Estimates, from a fitted model

# ML-estimated ΔH_f [eV/atom]; ML-estimated bulk modulus [GPa]
LiH5SCl4 = -0.83, 10.5
Ge₂N₂S = -0.29, 71
BaH₂SO₅ = -1.99, 41.5
Co₂Cu₈GeSe₉ = -0.29, 67
SiNF = -2.20, 69
As₃O = -0.46, 28.2
Cs₃GaH₆ = -0.30, 11.4
monoclinic Hf₅Te₈ (C2/m) = -0.95, 48.8